Surrogate-model predictions

2H-WSe₂, In–Ti complex (In_W–Ti_W); estimated HSE06; binding energy of the complex for In_W⁰ + Ti_W⁰ → (In_W-Ti_W)⁰ (positive = bound) 0.24 eV
α-quartz SiO2 (P3221), As on O's site next to interstitial K; surrogate HSE06 (remark: shallow levels aren't counted); (2+/+) thermodynamic transition level above the valence band edge 1.61 eV
C (Fd3̄m, #227), Cu diffusing interstitially, diamond-cubic, +2 charge state; ML-estimated r2SCAN; migration barrier 0.71 eV
SiC (F4̄3m, #216), Ni diffusing interstitially, 3C, +2 charge state; ML-estimated r2SCAN; migration barrier 2.75 eV
GaAs (gallium arsenide), Fe–O complex (Fe_Ga–Oᵢ); ML-estimated HSE06 (remark: shallow levels aren't counted); (0/−) thermodynamic transition level above the valence band edge 0.5 eV
corundum (Al₂O₃), C–In complex (C_O–In_Al); surrogate HSE06; binding energy of the complex for neutral pair from neutral constituents (positive = bound) 0.4 eV
ZrO₂ (zirconium oxide) (P2₁/c, #14), S diffusing interstitially, monoclinic, neutral; ML-predicted r2SCAN; migration barrier 1.8 eV
hexagonal La₂O₃ (P3̄m1, #164), Cu–Li complex (Cu_La–Liᵢ); estimated HSE06 (remark: shallow levels aren't counted); (+/0) thermodynamic transition level above the valence band edge 1.31 eV
zinc-blende InP (F-43m), Nb on In's site next to a vacancy of P; ML-HSE06; binding energy of the complex for neutral pair from neutral constituents (positive = bound) 1.05 eV
baddeleyite-type HfO₂, Cu–vacancy complex (Cu_Hf–Va_Hf); surrogate HSE06; binding energy of the complex for Cu_Hf²⁻ + Va_Hf⁰ → (Cu_Hf-Va_Hf)²⁻ (positive = bound) 1.24 eV
Si, Zn–Mn complex (Zn_Si–Mnᵢ); ML-HSE06 (remark: shallow levels aren't counted); (+/0) thermodynamic transition level above the valence band edge 0.43 eV
bixbyite In₂O₃ (Ia3̄, #206), C–O complex (C_In–Oᵢ); estimated HSE06; binding energy of the complex for C_In⁺ + Oᵢ²⁻ → (C_In-Oᵢ)⁻ (positive = bound) 2.11 eV